Machine-learning estimates, not calculations

| Compound | Method | Remark | Interfacial work of separation [J/m^2] |
|---|---|---|---|
| cubic ZnAl$_{2}$O$_{4}$(100) on top of orthorhombic CaZrO$_{3}$(010) | estimated r2SCAN+rVV10 | - | 2.61 |
| Fm-3m PrH2(111) on Fm-3m CoSi2(110) | estimated r2SCAN+rVV10 | - | 2.3 |
| Cs2PtCl6 (111) on an YSF (0001) substrate | estimated r2SCAN+rVV10 | - | 0.36 |
| Ce(001) on Ta2C(0001) (anti-CdI2 structure) | estimated r2SCAN+rVV10 | this method has passed no lab check, and failed one on pairs that react | 3.55 |
| orthorhombic NiGe(001) on top of tetragonal MgH$_{2}$(100) | estimated r2SCAN+rVV10 | this method failed a lab check: work of separation | 1.17 |
| Cmcm Pd3S(001) on C2/m HgCdO2(11-1) | estimated r2SCAN+rVV10 | this method failed a lab check: work of separation | 1.4 |
| R-3m PdCoO2(01-12) on Pm-3m HfRu(100) | estimated r2SCAN+rVV10 | - | 4.52 |
| hexagonal Ti$_{3}$Se$_{4}$(10$\bar{1}$0) on top of cubic BeSe(110) | estimated r2SCAN+rVV10 | this method failed a lab check: work of separation | 0.99 |
| cubic Co$_{2}$MnGa(110) on top of cubic YZn(110) | estimated r2SCAN+rVV10 | - | 3.17 |
| Pt(001) on a Mo$_{2}$B(101) substrate | estimated r2SCAN+rVV10 | this method has passed no lab check, and failed one on pairs that react | 5.44 |
| Cu3Au-type PaIr$_{3}$(110) on top of hexagonal InGaO$_{3}$(11$\bar{2}$0) | estimated r2SCAN+rVV10 | this method failed a lab check: work of separation | 3.01 |
| tetragonal Ta$_{3}$B$_{2}$(100) on top of rhombohedral CuInO$_{2}$(01$\bar{1}$2) | estimated r2SCAN+rVV10 | this method failed a lab check: work of separation | 3.19 |
| rhombohedral ZnTiO$_{3}$(0001) on top of rhombohedral InF$_{3}$(0001) | estimated r2SCAN+rVV10 | - | 0.97 |
| orthorhombic RbO(011) on top of orthorhombic FeP$_{2}$(001) | estimated r2SCAN+rVV10 | - | 0.46 |
| bcc Nb(110) on top of orthorhombic CaZrO$_{3}$(001) | estimated r2SCAN+rVV10 | this method failed a lab check: work of separation | 2.09 |
| cubic ScAs(100) on top of orthorhombic RuP$_{2}$(101) | estimated r2SCAN+rVV10 | this method failed a lab check: work of separation | 1.45 |